Learned estimates of DFT results (not calculations):

ML-r2SCAN with HSE06's shift gives amorphous Si71Mo17Sr12 oxide (remark: a learned potential made the glass; this method failed a lab check) an estimated E_g (Tauc) of 4.46 eV.